Estimates for ideal, clean interfaces

{"formula": "rhombohedral B₆P(10-11) on a tetragonal CdSnAs₂(110) substrate", "xc": "ML-predicted r2SCAN+rVV10", "work of separation [J/m²]": 2.47}
{"formula": "hexagonal RhTe(10-10) on a rhombohedral Ba₃V₂O₈(0001) substrate", "xc": "ML-predicted r2SCAN+rVV10", "remark": "this method failed a lab check: work of separation", "work of separation [J/m²]": 0.29}
{"formula": "orthorhombic Ti₃B₄(001) on an orthorhombic HfSi(001) substrate", "xc": "ML-predicted r2SCAN+rVV10", "work of separation [J/m²]": 3.13}
{"formula": "hexagonal WC(11-20) on an orthorhombic Sr₂Si(001) substrate", "xc": "ML-predicted r2SCAN+rVV10", "remark": "this method failed a lab check: work of separation", "work of separation [J/m²]": 2.22}
{"formula": "zircon-type ScPO₄(100) covered by Sc(0001)", "xc": "ML-predicted r2SCAN+rVV10", "remark": "this method failed a lab check: a work of adhesion's change between two substrates", "work of separation [J/m²]": 1.52}
{"formula": "I4/mmm Ba4As2O(001) on F-43m AlAs(110)", "xc": "ML-predicted r2SCAN+rVV10", "work of separation [J/m²]": 0.63}
{"formula": "rhombohedral Pt₂Te₃(0001) on a SiC(111)A (F-43m) substrate", "xc": "ML-predicted r2SCAN+rVV10", "remark": "this method failed a lab check: work of separation", "work of separation [J/m²]": 0.86}
{"formula": "cubic LaPd₃(110) on a cubic Al(100) substrate", "xc": "ML-predicted r2SCAN+rVV10", "work of separation [J/m²]": 3.73}